Neural-network predictions for known or invented materials:

| Crystal | Space group | Functional | Remark | Result |
|---|---|---|---|---|
| KErTe2(10-14) covered by LaSF(001) | - | ML-r²SCAN+rVV10 | this method failed a lab check | work per unit area to separate the interface into two free surfaces 0.6 J/m² |
| RbSb4F13 | I-4 | ML-r2SCAN | - | effective mass (holes) 8 m₀ |
| Ba2LaNa5Se6 | C2/m | ML-r²SCAN+rVV10 | - | CBM effective mass 0.7 m₀ |
| Si(111) covered by SrZn2P2(10-11), lattice match 3 | - | ML-r²SCAN+rVV10 | this method failed a lab check | work per unit area to separate the interface into two free surfaces 1.4 J/m² |
| MnZn4Ga16Fe3O32 | C2 | ML-r²SCAN and HSE06 | - | ε_inf 3.7 |
| amorphous SiO2/HfO2 with an oxide layer of 50% Ca and 50% Ta | - | ML-r2SCAN | a learned potential made the glass; this method failed a lab check; the HfO2 is largely crystalline | threshold-voltage change (ΔVTH) -0.47 V |
| AgSbTeS | R3m | ML-r2SCAN | - | ΔHf -0.1 eV per atom |
| CaMg4Co2Ge2S12 | P4bm | ML-r²SCAN+rVV10 | - | bulk modulus B0 48 GPa |